Crystal  Symmetry  System  Method  Remark  Result
tetragonal BAlN2  I-42d  nitrogen on the boron site  ML-r2SCAN with HSE06 band edges  further charges may be stable  trap level Et − Ev (0/−) 3.3 eV
Se(H2AsO4)2·4H2O  P-1  -  ML-r2SCAN+U+rVV10  -  average electron effective mass 1.5 mₑ
Ga–As–S glass (6 at.% Ga, 8 at.% As and 86 at.% S)  -  -  ML-r2SCAN+D3  a learned potential made the glass  energy of formation 0.0 eV atom⁻¹
triclinic MgAg2SiTe3Se  P1  -  ML-DFT (r2SCAN)  -  bulk modulus B 42 GPa
BaZn2O3  Immm  F on O's site  ML-r2SCAN with HSE06 band edges  further charges may be stable  trap level Et − Ev (+/0) 3.1 eV
orthorhombic NaCO2  Imm2  -  ML-DFT (r2SCAN)  without LO-TO splitting  ω_max(Γ) 1685 1/cm
La4Ir2Sb  Cmcm  -  ML-PBEsol + spin-orbit coupling  -  intrinsic resistivity at 300 K 165 μΩ-cm
R-3m Bi(01-12) on I4/mmm Ba2SnO4(001)  -  -  ML-r2SCAN+rVV10 with HSE06 band edges  this method failed a lab check  φBn 2.0 eV